# Approximate values from a learned model for known or invented materials

ML-r²SCAN+rVV10 predicts that monolayer BiOBr on NbC(100) has a unrelaxed work of separation of 0.5 J/m². ML-r²SCAN+rVV10 predicts that the 1L-BiOCl/Tl(10-10) interface has a unrelaxed work of separation of 0.3 J/m².